Machine-learning estimates, not calculations

Within ML-predicted r2SCAN, Ge migration by the interstitial mechanism in HfSiO4 (I41/amd) (zircon-type, charge +2) is found to have a diffusion barrier of 0.94 eV.

An extra, interstitial H atom beside Fe replacing a Hf atom in monoclinic HfO2 was studied in ML-estimated HSE06, where its binding energy with the Fermi level at mid-gap equals 0.56 eV.

Within ML-estimated HSE06, the 1NN complex of one Sc atom in place of a host Mg atom with Y occupying one Mg site in rock-salt MgO (remark: shallow levels aren't counted) is found to have a ε(+1/0) referenced to the valence band edge of 6.02 eV.

Substitutional tin on the aluminum site adjacent to a vanadium interstitial defect in 2H-AlN was studied in ML-predicted DFT-HSE06, where its binding energy E_b for Sn_Al⁻¹ + vanadium_i⁻¹ -> (Sn_Al-vanadium_i)⁻² (energy released on pairing) equals 1.07 eV.

Within ML-HSE06, nitrogen at an arsenic site beside magnesium at an aluminum site in B3 AlAs is found to have a binding energy of the complex formed via Mg_Al(-1) + N_As(0) → Mg_Al–N_As(-1) of 0.71 eV.

Substitutional B on the C sublattice next to a Se atom occupying a C site in β-SiC was studied in ML-estimated HSE06, where its binding energy with pair and constituents neutral equals 2.53 eV.

The K_i defect directly beside Ga occupying one Zr site in monoclinic ZrO2 was studied in ML-estimated HSE06 (remark: shallow levels aren't counted), where its +2/+1 level relative to the VBM equals 0.37 eV.

The C_Zn-P_O pair in wurtzite ZnO was studied in ML-estimated HSE06 (remark: shallow levels aren't counted), where its transition level above valence band (+4/+3) equals 0.28 eV.